Crystal & Space group & Functional & Result \\
\hline
Ba$_6$GaSb$_2$ & P2$_1$3 & ML-r2SCAN+rVV10 & predicted band-gap energy (incl. SOC) 0.02 eV \\
Na5Mg3PdF15 & P-62m & ML-DFT-r2SCAN & constant-volume specific heat capacity at 298 K 0.857 kJ/(kg K) \\